Machine-learning estimates for known or invented materials (not calculations).

ML-r2SCAN gives TiNbGe<sub>4</sub> (space group C2/m, monoclinic) a bulk modulus of 135 GPa. ML-r2SCAN predicts that MgAu4Zn2Sn (space group R-3m) has a bulk modulus of 97 GPa. ML-r²SCAN+rVV10 predicts that ordered WTe<sub>1.5</sub>S<sub>0.5</sub> (space group P-6m2, hexagonal) has a bulk modulus of 34 GPa. ML-r2SCAN predicts that AgMg3C4 (space group Pm-3m) has a bulk modulus of 126 GPa. ML-r2SCAN gives PtIrNi<sub>18</sub>Zn<sub>4</sub> (space group Cm, monoclinic) a bulk modulus of 206 GPa. ML-r2SCAN gives HfAl2Rh3 (space group P-3m1) a bulk modulus of 199 GPa. ML-r²SCAN+U gives NiFrF<sub>3</sub> (space group Pm-3m, cubic) a bulk modulus of 78 GPa. ML-r2SCAN predicts that InGeO3 (space group C2/c) has a bulk modulus of 92 GPa. ML-r2SCAN gives In<sub>2</sub>Sr<sub>6</sub>N (space group Fm-3m, cubic) a bulk modulus of 27 GPa. ML-r2SCAN predicts that Pd<sub>2</sub>Y<sub>3</sub>La<sub>2</sub> (space group C2/m, monoclinic) has a bulk modulus of 46 GPa. ML-r2SCAN predicts that Pd<sub>5</sub>Ir<sub>6</sub>Re<sub>4</sub>Fe<sub>2</sub>Ti<sub>3</sub> (space group P4/mmm, tetragonal) has a bulk modulus of 269 GPa. ML-r2SCAN predicts that Ti3VNb (space group P21/m) has a bulk modulus of 116 GPa.